# Properties predicted by machine learning (not simulated directly)

ML-r²SCAN predicts that LaIr2Ag2 (P4/nmm) has an elastic stiffness C11 of 195 GPa.
ML-r²SCAN gives Al$_3$Cu$_2$La$_3$ (Cmcm) a L* (CIELAB colour) of 80.8.
ML-HSE gives CsRb$_2$S$_6$Y$_3$ (P4$_2$/mnm) a birefringence of 0.087.
ML-r²SCAN gives Pb2Sb3O9 (P-3m1) a ρ of 7.75 g/cc.